Surrogate-model predictions

estimated HSE predicts that an Ag–K defect pair (Ag_C–K_i) in 4H-SiC (remark: shallow levels aren't counted) has a transition level above valence band (+1/0) of 0.98 eV.

surrogate HSE predicts that a Cd–Ta defect pair (CdHf–TaHf) in baddeleyite-type HfO2 has a binding energy (positive if they attract) (Cd_Hf(-2) + Ta_Hf(+1) → Cd_Hf–Ta_Hf(-1)) of 0.64 eV.

ML-estimated HSE predicts that a vacancy–N defect pair (V_Ga–N_i) in wurtzite GaN (remark: shallow levels aren't counted) has a transition level below conduction band (0/-1) of 0.97 eV.

surrogate HSE gives a Hf–Mo defect pair (HfZr–MoZr) in m-ZrO2 a binding energy (positive if they attract) (between neutral defects) of 0.01 eV.